Rough figures, taken from calculations and perturbed at random

polar orthorhombic HfO2, Ta on the Hf sublattice next to Mg substituting for Hf
functional: approximate HSE06
remark: some electrons of Mg_Hf–Ta_Hf(-6) may be the host's own; Mg_Hf–Ta_Hf(-6) may not be converged; some electrons of Mg_Hf–Ta_Hf(-7) may be the host's own; Mg_Hf–Ta_Hf(-7) may not be converged
position of the -6/-7 level above the VBM: 6.09 eV